Machine-learning estimates, not calculations

cubic BAs (F-43m), sodium-for-boron substitution next to vanadium in an interstitial position by ML-estimated hybrid DFT (HSE06) (remark: shallow levels aren't counted) → (0/1-) acceptor level below the conduction band 1.14 eV
bixbyite In2O3, one Ge atom in place of a host In atom next to the Cr_i defect by ML-predicted HSE06 → binding energy with the Fermi level at mid-gap -0.38 eV
Al2O3 (C2/m), interstitially diffusing Co with charge +1, θ-phase by ML-HSE06 → diffusion barrier 0.26 eV
2H-MoS2, nearest-neighbor pair of titanium substituting for molybdenum and tantalum at a molybdenum site by ML-predicted HSE06 → binding energy for all-neutral constituents -0.04 eV
3C-SiC (F-43m), single Au atom replacing Si and Au occupying one C site on neighbouring sites by ML-estimated HSE06 (remark: shallow levels aren't counted) → +1/0 thermodynamic level below the CBM 1.85 eV
monoclinic ZrO2, Sr substituting for Zr and the V_Zr defect on neighbouring sites by ML-predicted HSE06 (remark: shallow levels aren't counted) → transition level below conduction band (-2/-4) 3.01 eV
Hf0.5Zr0.5O2 in hafnia's polar orthorhombic form, with Hf and Zr in alternate (001) planes, C_Hf-Mn_Zr pair by ML-HSE06 (remark: shallow levels aren't counted) → -3/-4 level relative to the VBM 4.7 eV
rhombohedral LaAlO3, complex of titanium at a lanthanum site and interstitial nitrogen by ML-predicted HSE06 → binding energy when E_F lies at the conduction band's bottom 0.78 eV
m-HfO2, Ag substituting for Hf next to the Zr_Hf substitutional defect by ML-estimated HSE06 → energy gain upon Ag_Hf(-3) + Zr_Hf(0) → Ag_Hf–Zr_Hf(-3) 0.09 eV
β-Ga2O3, N on O's site next to Na on Ga's site by ML-predicted HSE06 → binding energy for E_F pinned at mid-gap 0.61 eV
rutile GeO2, Ga interstitial, q = +3 by surrogate HSE06 → rate-limiting migration barrier 0.21 eV
α-quartz SiO2, F atom at an interstitial site beside Na in place of one Si atom by surrogate HSE06 → binding energy (positive if they attract) (Fermi level at the conduction band's bottom) -1.2 eV